Sr3RhSn3 (C2/m) by ML-r2SCAN+rVV10 => permittivity at 633 nm (ε1) 3
orthorhombic sodium palladium germanide (NaPdGe2) (#31) by ML-DFT-r2SCAN => interband ε2 (0.75 eV) 26
rhombohedral MgSb2Se4 (#166) by ML-r2SCAN+rVV10 => predicted least direct gap 0.7 eV
trigonal silver calcium scandium chloride (AgCaScCl6) (#163) by ML-r2SCAN+rVV10 shifted to the HSE06 gap => refractive index at 589 nm (across c) 1.9
Na4LiAt5 (R-3m) by ML-DFT-HSE06 => predicted band gap with spin-orbit coupling 2.5 eV
trigonal Al12O27Si4Sr (#147), at 300 K by ML-DFT-r2SCAN => frequency below which heat is carried (50%) 111 cm-1
La5SbTe8 (I-4) by ML-r2SCAN+rVV10 => predicted band gap with spin-orbit coupling 0.8 eV
CaCoF5 (C2/c), (001) surface, from the bulk band edges by ML-DFT-HSE06 => electron affinity 5.5 eV
monoclinic AsP3Sn2Zn2 (#5) by ML-DD-r2SCANH with spin-orbit coupling => excess of the least direct gap over the band gap by DD-r2SCANH 0.00 eV
tetragonal silver gold barium sulfide (AgAuBa2S4) (#121) by ML-r2SCAN+rVV10 => predicted gap slope with log volume 0.8 eV
tetragonal intermetallic La2Pt3NbSn4 (#115) by ML-DFT-r2SCAN => resistivity times mean free path along best axis 21 ×10⁻¹⁶ Ω m²
rhombohedral intermetallic Y2Co3Sn (#166) by ML-DFT-r2SCAN => highest plasma frequency 3.3 eV